Surrogate-model predictions

ML-predicted HSE06 predicts that the As_O-Y_Hf pair in monoclinic HfO2 has an energy gain upon As_O(+1) + Y_Hf(-1) → As_O–Y_Hf(0) of 0.47 eV.
ML-HSE06 gives the Fe-on-Ga substitution directly beside W on the Ga sublattice in β-Ga2O3 a binding energy of the neutral pair of 0.25 eV.
surrogate HSE06 predicts that K on Zn's site next to Li on Zn's site in wurtzite ZnO has a binding energy (positive if they attract) (between neutral defects) of 1.28 eV.
estimated HSE06 gives the first-neighbour pair formed by the Re_Zr substitutional defect and La occupying one Zr site in monoclinic ZrO2 (P21/c) a binding energy of the neutral pair of 3.36 eV.